{"formula": "amorphous B59Mg30Al11 oxide", "xc": "ML-r2SCAN+rVV10", "remark": "a learned potential made the glass", "mass density [g/cm3]": 2.43}